- a-Ge18S82: ML-r²SCAN+D3 (remark: a learned potential made the glass) formation energy per atom -0.1 eV atom⁻¹
- a-As41Se42Si17: ML-r²SCAN+D3 (remark: a learned potential made the glass) formation energy per atom -0.1 eV atom⁻¹
- amorphous Y2O3/La2O3-doped SiO2 (16.6 mol% Y2O3 and 6.1 mol% La2O3): ML-DFT (r2SCAN) (remark: a learned potential made the glass) formation energy per atom -3.2 eV atom⁻¹
- amorphous Si80Ta20 oxynitride with 23% N: ML-DFT (r2SCAN) (remark: a learned potential made the glass) formation energy per atom -2.4 eV atom⁻¹
- amorphous As41Ge3Se56: ML-r²SCAN+D3 (remark: a learned potential made the glass) formation energy per atom 0.0 eV atom⁻¹
- a-Ta2O5-SiO2-Y2O3 (31.9 mol% Ta2O5 and 9.9 mol% Y2O3, balance SiO2): ML-DFT (r2SCAN) (remark: a learned potential made the glass) formation energy per atom -3.1 eV atom⁻¹
- a-Sb4Se9Si9Te78: ML-r²SCAN+D3 (remark: a learned potential made the glass) formation energy per atom 0.0 eV atom⁻¹
- a-Ge13Se70Te17: ML-r²SCAN+D3 (remark: a learned potential made the glass) formation energy per atom 0.0 eV atom⁻¹
- a-Ge9S17Si16Te58: ML-r²SCAN+D3 (remark: a learned potential made the glass) formation energy per atom -0.1 eV atom⁻¹
- a-Ge0.5Sc0.27La0.23OxNy (N/(N+O) = 0.34): ML-DFT (r2SCAN) (remark: a learned potential made the glass) formation energy per atom -2.3 eV atom⁻¹
- a-Y2O3-SiO2-MgO (36.1 mol% Y2O3 and 16.3 mol% MgO, balance SiO2): ML-DFT (r2SCAN) (remark: a learned potential made the glass) formation energy per atom -3.4 eV atom⁻¹
- amorphous Ge17Sb7Te76: ML-r²SCAN+D3 (remark: a learned potential made the glass) formation energy per atom 0.1 eV atom⁻¹
- a-As35Ge26S5Sb7Te27: ML-r²SCAN+D3 (remark: a learned potential made the glass) formation energy per atom 0.1 eV atom⁻¹
- a-Al2O3-SiO2-Ta2O5 (30.9 mol% Al2O3 and 12.9 mol% Ta2O5, balance SiO2): ML-DFT (r2SCAN) (remark: a learned potential made the glass) formation energy per atom -3.0 eV atom⁻¹
- a-Si0.84Al0.16O1.92: ML-DFT (r2SCAN) (remark: a learned potential made the glass) formation energy per atom -2.9 eV atom⁻¹
- a-Si0.66Y0.18Ti0.16OxNy (N/(N+O) = 0.22): ML-DFT (r2SCAN) (remark: a learned potential made the glass) formation energy per atom -2.7 eV atom⁻¹
- a-Si0.84Al0.16OxNy (N/(N+O) = 0.09): ML-DFT (r2SCAN) (remark: a learned potential made the glass) formation energy per atom -2.7 eV atom⁻¹
- a-As33S67: ML-r²SCAN+D3 (remark: a learned potential made the glass) formation energy per atom 0.0 eV atom⁻¹
- amorphous Sc52La36Si12 oxide: ML-DFT (r2SCAN) (remark: a learned potential made the glass) formation energy per atom -3.5 eV atom⁻¹
- a-Y2O3-SiO2-Al2O3-TiO2 (36.6 mol% Y2O3, 12.7 mol% Al2O3 and 9 mol% TiO2, balance SiO2): ML-DFT (r2SCAN) (remark: a learned potential made the glass) formation energy per atom -3.4 eV atom⁻¹
- a-Si0.85Ti0.08Ta0.07OxNy (N/(N+O) = 0.06): ML-DFT (r2SCAN) (remark: a learned potential made the glass) formation energy per atom -2.8 eV atom⁻¹
- a-As21Se35Si10Te34: ML-r²SCAN+D3 (remark: a learned potential made the glass) formation energy per atom 0.0 eV atom⁻¹
- a-As9Ga16Sb21Se54: ML-r²SCAN+D3 (remark: a learned potential made the glass) formation energy per atom -0.3 eV atom⁻¹
- a-Si0.42Al0.39Ta0.19OxNy (N/(N+O) = 0.14): ML-DFT (r2SCAN) (remark: a learned potential made the glass) formation energy per atom -2.7 eV atom⁻¹